Surrogate-model predictions

| crystal | functional | remark | work of interfacial separation [J m⁻²] |
|---|---|---|---|
| WS₂(0001) [P6₃/mmc]/ZnSnP₂(101) [I-42d] interface | ML-r²SCAN+rVV10 | - | 0.25 |
| Fm-3m ZrC(100) on Cmcm KCuO2(010) | ML-r²SCAN+rVV10 | this method failed a lab check: work of separation | 0.29 |
| Pt₃Te₄(0001) [R-3m]/CaAgP(0001) [P-62m] interface | ML-r²SCAN+rVV10 | this method failed a lab check: work of separation | 0.79 |
| CuBS₂(101) [I-42d]/Sr₃Sn₂O₇(100) [Cmcm] interface | ML-r²SCAN+rVV10 | - | 0.83 |